Formula & Functional & Interfacial energy per unit area (γ_int) [J/m²] \\
\hline
Ga2AsP(110) contacted by W & ML-r²SCAN & 1.82 \\
ZnO(10-10) contacted by ScB2 & ML-r²SCAN & -1.93 \\
GaP(110) contacted by Re3B & ML-r²SCAN & 1.66 \\
ZnSe(001) contacted by NiSi2 & ML-r²SCAN & 0.97 \\
H-terminated diamond(110) contacted by Ti2Pd & ML-r²SCAN & 0.86 \\
Si(100) contacted by Hf5Si3, with interfacial Hf & ML-r²SCAN & 0.71 \\
HfOs on Si(110), with segregated Hf & ML-r²SCAN & 0.55 \\
AlSb(001) contacted by NiSi & ML-r²SCAN & 1.12 \\
Si(111) contacted by TiNi2Ga & ML-r²SCAN & 0.06 \\
c-BN(001) contacted by ScPd2Ga & ML-r²SCAN & 3.44 \\
Mo2B on InP(001) & ML-r²SCAN & 1.03 \\
AlN(0001) contacted by TiS & ML-r²SCAN & 1.54 \\
ZnO(10-10) contacted by Nb3Ir & ML-r²SCAN & 0.57 \\
CdSe(000-1) contacted by BaSi6 & ML-r²SCAN & -1.42 \\
AlGaSb2(110) contacted by W2B & ML-r²SCAN & 1.77 \\
ZnTe(001) contacted by VSi2 & ML-r²SCAN & 1.74 \\